Surrogate-model predictions

bixbyite yttrium oxide, (Si_Y–Be_i) defect complex; ML-estimated HSE06; pairing energy (energy cost of separating the pair) for (Si_Y-Be_i)^+ from Si_Y^+ + Be_i^0 1.74 eV
wurtzite gallium nitride, (Ag_Ga–Sn_Ga) defect complex; surrogate HSE06; pairing energy (energy cost of separating the pair) for neutral defects 2.82 eV
zincblende cadmium telluride, La diffusing interstitially, 3+ charge state; ML-predicted r2SCAN; migration barrier 1.02 eV
CaF2 (Fm-3m), Al on Ca's site next to Zr on Ca's site; surrogate HSE06; pairing energy (energy cost of separating the pair) for Fermi energy at mid-gap -0.22 eV
beta-silicon nitride, (C_Si–Mn_i) defect complex; surrogate HSE06 (remark: shallow levels aren't counted); transition level ε(−/3−) measured from the VBM 4.8 eV
4H-silicon carbide, Bi diffusing interstitially, 3+ charge state; surrogate r2SCAN; migration barrier 3.51 eV
alpha-quartz silica (P3_221, no. 154), (I_O–Cr_i) defect complex; surrogate HSE06; pairing energy (energy cost of separating the pair) for (I_O-Cr_i)^+ from I_O^+ + Cr_i^0 0.91 eV
θ-alumina, diffusion of Al-site Lu via Al vacancies, 3- charge state; ML-HSE06; migration barrier 2.71 eV
diamond cubic Si (Fd-3m), Te on Si's site next to interstitial Fe; surrogate HSE06; pairing energy (energy cost of separating the pair) for (Te_Si-Fe_i)^+ from Te_Si^+ + Fe_i^0 0.31 eV
IGZO (P2/m, no. 10), (Ca_Ga–Y_Zn) defect complex, atomically ordered alloy; ML-predicted HSE06; pairing energy (energy cost of separating the pair) for Fermi energy at mid-gap 0.39 eV
monoclinic hafnium oxide, (C_i–Co_i) defect complex; surrogate HSE06; pairing energy (energy cost of separating the pair) for (C_i-Co_i)^2+ from C_i^+ + Co_i^+ 0.37 eV
zinc-blende GaAs (F-43m), interstitial Cr next to interstitial Ni; ML-HSE06 (remark: shallow levels aren't counted); transition level ε(2+/+) measured from the VBM 0.14 eV